Surrogate-model predictions

crystal, functional, remark, result
CoSi₂(111) (Fm3̄m)/AgAlTe₂(101) (I4̄2d) junction, ML-r²SCAN+rVV10, this method failed a lab check: work of separation, separation work 1.12 J/m²
YSi₂(103) (I4₁/amd)/Ta(111) (Im3̄m) junction, ML-r²SCAN+rVV10, -, separation work 3.87 J/m²
Ni(111) (Fm3̄m)/Ag(110) (Fm3̄m) junction, ML-r²SCAN+rVV10, -, separation work 2.48 J/m²
RuB₂(110) with a Ti(0001) overlayer, ML-r²SCAN+rVV10, "this method has passed no lab check, and failed one on pairs that react", ideal work of separation (W_sep) 5.25 J/m²
Y₃Ge₅(010) (Fdd2)/YPO₄(100) (I4₁/amd) junction, ML-r²SCAN+rVV10, this method failed a lab check: work of separation, separation work 0.89 J/m²
TiO₂(110) (P4₂/mnm)/AlSb(100) (F4̄3m) junction, ML-r²SCAN+rVV10, -, separation work 1.14 J/m²
Pm-3m ThRh3(100) on I4/mmm WSi2(001), ML-r²SCAN+rVV10, -, separation work 5.56 J/m²
Fd-3m PrPt2(110) on P4/mmm TiAl(001), ML-r²SCAN+rVV10, -, separation work 4.27 J/m²
P4/mmm MnIr(101) on F-43m CdTe(111)A, ML-r²SCAN+rVV10, this method failed a lab check: work of separation, separation work 1.42 J/m²
Fm-3m Al(111) on P-3m1 CaMg2Bi2(10-11), ML-r²SCAN+rVV10, this method failed a lab check: work of separation, separation work 0.66 J/m²
Mo₂C(010) (Pbcn)/CaGe₂O₅(010) (P1̄) junction, ML-r²SCAN+rVV10, this method failed a lab check: work of separation, separation work 1.49 J/m²
BaAu₂P₄(001) (Fddd)/MgF₂(100) (P4₂/mnm) junction, ML-r²SCAN+rVV10, -, separation work 0.26 J/m²
Zr₅Te₆(101̄0) (P3̄m1)/CoPt(101) (P4/mmm) junction, ML-r²SCAN+rVV10, -, separation work 2.39 J/m²
Ni₃Sn₄(201̄) (C2/m)/NbAs₂(001) (C2/m) junction, ML-r²SCAN+rVV10, -, separation work 2.29 J/m²
R-3c AlF3(10-14) on P63/mmc BaAgSb(10-10), ML-r²SCAN+rVV10, -, separation work 0.58 J/m²
YMg(110) (Pm3̄m)/RbTbSe₂(101̄4) (R3̄m) junction, ML-r²SCAN+rVV10, this method failed a lab check: work of separation, separation work 0.93 J/m²
FeNi₃(110) (Pm3̄m)/SrAs(101̄0) (P6̄2m) junction, ML-r²SCAN+rVV10, this method failed a lab check: work of separation, separation work 2.39 J/m²
Ni(100) (Fm3̄m)/ThTe(110) (Pm3̄m) junction, ML-r²SCAN+rVV10, -, separation work 3.18 J/m²
YSe(100) (Fm3̄m)/V₃B₂(100) (P4/mbm) junction, ML-r²SCAN+rVV10, -, separation work 2.44 J/m²
VRh₃(100) (Pm3̄m)/ZrNi₃(101̄0) (P6₃/mmc) junction, ML-r²SCAN+rVV10, -, separation work 5.14 J/m²
Ni₃B(010) (Pnma)/ScAl₃(111) (Pm3̄m) junction, ML-r²SCAN+rVV10, -, separation work 4.6 J/m²
ZrC(110) with a Ta(110) overlayer, ML-r²SCAN+rVV10, "this method has passed no lab check, and failed one on pairs that react", ideal work of separation (W_sep) 4.87 J/m²
TiSi(210) with a Nb(110) overlayer, ML-r²SCAN+rVV10, "this method has passed no lab check, and failed one on pairs that react", ideal work of separation (W_sep) 3.68 J/m²
MoB(001) (I4₁/amd)/DyH₂(111) (Fm3̄m) junction, ML-r²SCAN+rVV10, -, separation work 2.65 J/m²
P63/mmc TiSe(10-10) on P63/mmc La(0001), ML-r²SCAN+rVV10, -, separation work 1.8 J/m²
Tl(0001) (P6₃/mmc)/LuRh₂(111) (Fd3̄m) junction, ML-r²SCAN+rVV10, -, separation work 2.28 J/m²
YN(100) (Fm3̄m)/Rh₂O₃(010) (Pbcn) junction, ML-r²SCAN+rVV10, -, separation work 1.58 J/m²
W₂B(001) (I4/mcm)/CaZrO₃(010) (Pnma) junction, ML-r²SCAN+rVV10, this method failed a lab check: work of separation, separation work 3.17 J/m²
Ir(111) (Fm3̄m)/Rh₂P(110) (Fm3̄m) junction, ML-r²SCAN+rVV10, -, separation work 3.87 J/m²
Nb₃Pt(111) (Pm3̄n)/Ra(110) (Im3̄m) junction, ML-r²SCAN+rVV10, -, separation work 1.7 J/m²
Pnma CaSnO3(001) on P-3m1 Ho2O2Se(01-11), ML-r²SCAN+rVV10, -, separation work 1.13 J/m²
YRh₂(100) (Fd3̄m)/CaMg₂As₂(0001) (P3̄m1) junction, ML-r²SCAN+rVV10, this method failed a lab check: work of separation, separation work 2.13 J/m²